Neural-network predictions (not first-principles results):

Q: What does an ML model of a dielectric-dependent hybrid with spin–orbit coupling give for the β-In₀.₂₅Al₀.₇₅GaO₃–β-Ga₁.₅Al₀.₅O₃ heterointerface, pseudomorphic on β-Al₀.₂₅Ga₁.₇₅O₃(010) (remark: this method failed a lab check)?
A: The VBO (β-Al₀.₇₅In₀.₂₅GaO₃ − β-Al₀.₅Ga₁.₅O₃) is 0.0 eV.

Q: What does an ML model of a dielectric-dependent hybrid with spin–orbit coupling give for the CaSnO₃–NaTaO₃ heterointerface, pseudomorphic on CaTiO₃(001) (remark: this method failed a lab check)?
A: The VBO (CaSnO₃ − NaTaO₃) is -0.3 eV.

Q: What does an ML model of a dielectric-dependent hybrid with spin–orbit coupling give for the KSb₀.₂₅Nb₀.₇₅O₃–LaScO₃ heterointerface, pseudomorphic on BaSn₀.₅Ge₀.₅O₃(001) (remark: this method failed a lab check)?
A: The VBO (KNb₀.₇₅Sb₀.₂₅O₃ − LaScO₃) is -0.1 eV.

Task: estimate the ML model of a dielectric-dependent hybrid with spin–orbit coupling result for the PbSnO₃–SrSn₀.₅Hf₀.₅O₃ heterointerface, pseudomorphic on LaInO₃(001) (remark: this method failed a lab check).
Answer: VBO (PbSnO₃ − SrHf₀.₅Sn₀.₅O₃) 1.0 eV

Task: estimate the ML model of a dielectric-dependent hybrid with spin–orbit coupling result for β-AlGaO3/β-Al0.25In0.25Ga1.5O3 on β-Ga2O3(001) (remark: this method failed a lab check).
Answer: VBO (β-AlGaO₃ − β-Al₀.₂₅In₀.₂₅Ga₁.₅O₃) -0.1 eV

Task: estimate the ML model of a dielectric-dependent hybrid with spin–orbit coupling result for the β-In₀.₅Al₀.₅GaO₃–β-Ga₁.₅In₀.₅O₃ heterointerface, pseudomorphic on β-Al₀.₅In₀.₂₅Ga₁.₂₅O₃(−201) (remark: this method failed a lab check).
Answer: VBO (β-Al₀.₅In₀.₅GaO₃ − β-In₀.₅Ga₁.₅O₃) 0.1 eV

Task: estimate the ML model of a dielectric-dependent hybrid with spin–orbit coupling result for the Ag₀.₅K₀.₅NbO₃–AgSb₀.₇₅Ta₀.₂₅O₃ heterointerface, pseudomorphic on PbHfO₃(001) (remark: this method failed a lab check).
Answer: VBO (K₀.₅Ag₀.₅NbO₃ − AgTa₀.₂₅Sb₀.₇₅O₃) 0.0 eV

Task: estimate the ML model of a dielectric-dependent hybrid with spin–orbit coupling result for the BiGaO₃–Ba₀.₅Sr₀.₅Hf₀.₂₅Ti₀.₇₅O₃ heterointerface, pseudomorphic on SrTiO₃(001) (remark: this method failed a lab check).
Answer: VBO (BiGaO₃ − Ba₀.₅Sr₀.₅Hf₀.₂₅Ti₀.₇₅O₃) 0.9 eV

Task: estimate the ML model of a dielectric-dependent hybrid with spin–orbit coupling result for BaTi0.5Ge0.5O3/BaTiO3 on AgNbO3(001) (remark: this method failed a lab check).
Answer: VBO (BaTi₀.₅Ge₀.₅O₃ − BaTiO₃) -0.2 eV

Task: estimate the ML model of a dielectric-dependent hybrid with spin–orbit coupling result for the β-Ga₁.₂₅Al₀.₇₅O₃–β-Ga₁.₇₅In₀.₂₅O₃ heterointerface, pseudomorphic on β-Al₁.₂₅In₀.₅Ga₀.₂₅O₃(−201) (remark: this method failed a lab check).
Answer: VBO (β-Al₀.₇₅Ga₁.₂₅O₃ − β-In₀.₂₅Ga₁.₇₅O₃) -0.2 eV

Q: What does an ML model of a dielectric-dependent hybrid with spin–orbit coupling give for the Bi₀.₅Y₀.₅ScO₃–KTaO₃ heterointerface, pseudomorphic on La₀.₅Bi₀.₅InO₃(001) (remark: this method failed a lab check)?
A: The VBO (Y₀.₅Bi₀.₅ScO₃ − KTaO₃) is 0.6 eV.

Task: estimate the ML model of a dielectric-dependent hybrid with spin–orbit coupling result for the β-Al₀.₇₅In₀.₅Ga₀.₇₅O₃–β-Al₁.₅In₀.₂₅Ga₀.₂₅O₃ heterointerface, pseudomorphic on β-Al₀.₇₅Ga₁.₂₅O₃(001) (remark: this method failed a lab check).
Answer: VBO (β-Al₀.₇₅In₀.₅Ga₀.₇₅O₃ − β-Al₁.₅In₀.₂₅Ga₀.₂₅O₃) 0.5 eV

Q: What does an ML model of a dielectric-dependent hybrid with spin–orbit coupling give for the NaTaO₃–LaGaO₃ heterointerface, pseudomorphic on LaGaO₃(001) (remark: this method failed a lab check)?
A: The VBO (NaTaO₃ − LaGaO₃) is -0.2 eV.

Task: estimate the ML model of a dielectric-dependent hybrid with spin–orbit coupling result for the β-Ga₁.₅In₀.₅O₃–β-Ga₁.₂₅Al₀.₇₅O₃ heterointerface, pseudomorphic on β-Al₀.₅Ga₁.₅O₃(001) (remark: this method failed a lab check).
Answer: VBO (β-In₀.₅Ga₁.₅O₃ − β-Al₀.₇₅Ga₁.₂₅O₃) 0.2 eV

Task: estimate the ML model of a dielectric-dependent hybrid with spin–orbit coupling result for Ba0.5Pb0.5TiO3/K0.5Ag0.5NbO3 on LaInO3(001) (remark: this method failed a lab check).
Answer: VBO (Ba₀.₅Pb₀.₅TiO₃ − K₀.₅Ag₀.₅NbO₃) 0.3 eV

Task: estimate the ML model of a dielectric-dependent hybrid with spin–orbit coupling result for PbHfO3/SrHfO3 on Ba0.5Sr0.5TiO3(001) (remark: this method failed a lab check).
Answer: VBO (PbHfO₃ − SrHfO₃) 1.2 eV